Neural-network predictions for possibly hypothetical materials.

We ran ML-r2SCAN+rVV10 on melt-quenched amorphous SiH (atomic ratio Si:H = 78:22, density 2.341 g/cm³) (remark: a learned potential made the glass) and found that its formation energy per atom is 0.26 eV atom⁻¹. We ran ML-r2SCAN+rVV10 on Y₃Bi₂Sb (space group P-3m1, no. 164) and found that its E_form is -1.23 eV atom⁻¹. We ran ML-r2SCAN+rVV10 with HSE06 band edges on the tetragonal InPS₄(100)/tetragonal Sr₄As₂O(101) heterointerface, lattice match 2 and found that its valence band offset Ev(film) − Ev(substrate) is -1.91 eV. When SrSn₂O₃ (space group Pcca, no. 54) is calculated with ML-r²SCAN, the hole effective mass mh* is 1.40 m0. We ran ML-r²SCAN on the (111) surface of YVTe2 (space group Pnma) and found that its work function Φ is 3.72 eV. We ran ML-r²SCAN on Ti₃N₄ (space group P2₁/m, no. 11) (remark: without LO-TO splitting) and found that its ω_max(Γ) is 787 1/cm. When K₂CdSnN₆O₁₂ (space group Fm-3, no. 202) is calculated with ML-HSE06, the high-frequency dielectric constant is 2.62. We ran ML-r2SCAN+rVV10 on MnBe₁₅Se₃S₁₃ (space group I-4m2, no. 119) (temperature: 300) and found that its lattice contribution to the thermal conductivity at 300 K (directional average, single isotope per element, r2SCAN + BTE) is 46 W/mK. We ran ML-r2SCAN with HSE06 band edges on a europium dopant on a phosphorus site in YbP₂N₄ (space group Cc, no. 9) (remark: further charges may be stable) and found that its E(0/+1) - E_VBM is 0.79 eV. When amorphous Ge39Si31Ni30 oxide is calculated with ML-r2SCAN with HSE06's shift (remark: a learned potential made the glass; this method failed a lab check), the estimated optical band gap (Tauc) is 4.75 eV. When Mg₂Zr₅N₈ (space group F222, no. 22) is calculated with ML-HSE06, the high-frequency dielectric constant is 7.59. When melt-quenched amorphous silicon titanium oxynitride (Si₀.₇₇Ti₀.₂₃O₁.₈₅₄N₀.₀₉₈) is calculated with ML-r²SCAN (remark: a learned potential made the glass), the formation energy per atom is -2.83 eV atom⁻¹. When LiSrBaMg₂ScN₄ (space group P2₁/m, no. 11) is calculated with ML-r²SCAN, the elastic shear modulus is 54 GPa. When the ZnS₀.₁₈₇₅Se₀.₇₅Te₀.₀₆₂₅/Ga₀.₆₈₇₅Al₀.₃₁₂₅As heterojunction (substrate: InP(001)) is calculated with ML-HSE06+SOC (remark: this method failed a lab check), the conduction band offset Ec(second layer) − Ec(first layer) is -0.03 eV. We ran ML-r2SCAN+rVV10 on ordered Ba₀.₈Sr₀.₂Cl₂ (space group I4/m, no. 87) and found that its electron effective mass m* is 0.95 m0. We ran ML-r²SCAN on a dilute Mn impurity in Ag (space group P6₃/mmc, no. 194) and found that its heat of solution with respect to the pure elemental solute is 0.23 eV. When RbTaO₃ (space group Cmcm, no. 63) is calculated with ML-r²SCAN, the electron effective mass m* is 0.80 m0. When S5H8Br2O2 (space group Pnma) is calculated with ML-r2SCAN+rVV10, the estimated electronic band gap is 2.88 eV. When the Au–Sr antisite pair in SrAu₅ (space group P6/mmm, no. 191) (charge: 0) is calculated with ML-r²SCAN, the swap energy ΔE_swap for two nearby atoms is 2.82 eV. We ran ML-r²SCAN on Zn₁₆Sn₈O₃₁Se (space group Cm, no. 8) and found that its electron effective mass m* is 0.239 m0. We ran ML-r2SCAN+rVV10 on melt-quenched amorphous silicon lanthanum oxynitride (Si₀.₈₆La₀.₁₄O₁.₅₀₁N₀.₂₈₆) (remark: a learned potential made the glass) and found that its mass density (ρ) is 3.08 g/cm3. We ran ML-r2SCAN with HSE06's shift on amorphous Si59B41 oxynitride with 47% N (remark: a learned potential made the glass; this method failed a lab check) and found that its estimated optical band gap (Tauc) is 5.08 eV. When an interstitial hydrogen atom in MoSeS (space group P6₃mc, no. 186) is calculated with ML-DD-RSH-CAM (remark: further charges may be stable), the E(0/+1) - E_VBM is 0.92 eV. We ran ML-r²SCAN on TiSi₄O₁₀ (space group P-1, no. 2) and found that its lattice contribution to the thermal conductivity at 300 K (directional average, single isotope per element, r2SCAN + BTE) is 4.8 W/mK. We ran ML-HSE06+SOC on the Mg₀.₇₅Cd₀.₂₅Se/Al₀.₄₃₇₅Ga₀.₅₆₂₅As₀.₃₁₂₅Sb₀.₆₈₇₅ heterojunction (substrate: InP(001)) (remark: this method failed a lab check) and found that its valence band offset Ev(first layer) − Ev(second layer) is -1.97 eV. We ran ML-r2SCAN+rVV10 on a dilute Ir impurity in C (space group P6₃/mmc, no. 194) and found that its heat of solution with respect to the pure elemental solute is 5.61 eV. When PmUSn₃(0 1 0) (space group Pmmn, no. 59) is calculated with ML-r²SCAN, the γ_surf is 0.90 J/m2. When Ac₄ScTe₃(1 0 0) (space group Pm-3m, no. 221) is calculated with ML-RPBE, the RPBE adsorption energy of N is -1.93 eV. We ran ML-r2SCAN+rVV10 on Fd-3m Si(110) on F-43m BeTe(110) (remark: this method failed a lab check) and found that its interface separation energy is 1.82 J/m2. When the KSb₀.₂₅Nb₀.₇₅O₃/KNbO₃ heterojunction (substrate: NdScO₃(001)) is calculated with an ML model of a dielectric-dependent hybrid+SOC (remark: this method failed a lab check), the conduction band offset Ec(second layer) − Ec(first layer) is -0.09 eV. When DySCl (space group P4/nmm, no. 129) is calculated with ML-r2SCAN+rVV10 (remark: without LO-TO splitting), the ω_max(Γ) is 318 1/cm. When the Ge–Sr antisite pair in Ge₃SrIr₂O₉ (space group R-3m, no. 166) (charge: 0) is calculated with ML-r²SCAN, the swap energy ΔE_swap for two nearby atoms is 5.13 eV.